LaMg$_2$NbN$_4$ (Pmn2$_1$), evaluated at temperature T = 300 K by ML-r2SCAN => 90% thermal conductivity accumulation frequency 171 1/cm